Output of a DFT surrogate for known or invented materials (not first-principles results):

Calculations on LaMn3AlN4 (C2/m) with ML-r²SCAN yield an absorption of a small sphere in water (400 to 700 nm) of 15 μm²/μm³.

Calculations on the (01-12) surface of SrNi4O8 (R-3m) (from the bulk band edges) with ML-r²SCAN+U yield an electron affinity of 5.0 eV.